Values estimated by a neural network for known or invented materials (not calculations):

formula, symmetry, system, functional, remark, result
MgS/In0.25Al0.25Ga0.5As on GaAs(001), -, -, ML-HSE06 + spin-orbit coupling, this method failed a lab check, conduction band step from MgS to In₀.₂₅Al₀.₂₅Ga₀.₅As -0.45 eV
CaAgIn₆(021), Cmmm, -, ML-DFT-r2SCAN, -, γ_surf 0.50 J m⁻²
SmNi2Sb5P3, Cmmm, "Sm and Ni on each other's sites, charge: 0", ML-DFT-r2SCAN, -, formation energy of a close antisite pair 3.31 eV
Mg₈Hg₃TcTe₁₂, P1, "interstitial Tc (Tcᵢ), in the growth that favours it most", ML-r2SCAN+rVV10 with HSE06 band edges, further charges may be stable, energy of defect formation with the Fermi level at the gap centre 2.58 eV
LiAl2TaO6, R3, -, ML-r2SCAN+rVV10, -, bulk modulus B 199 GPa
"La₀.₅Y₀.₅ScO₃/LaAl₀.₅Sc₀.₅O₃, coherently strained to (001)-oriented YInO₃", -, -, an ML model of a dielectric-dependent hybrid + spin-orbit coupling, this method failed a lab check, conduction band step from La₀.₅Y₀.₅ScO₃ to LaAl₀.₅Sc₀.₅O₃ 0.00 eV
Fe4Ga2Al3, I4/mmm, (103) surface, ML-DFT-r2SCAN, -, electron work function 4.32 eV
Cr₃Ni₃Ag₂, Pmmm, -, ML-DFT-HSE06, -, predicted band-gap energy 0.00 eV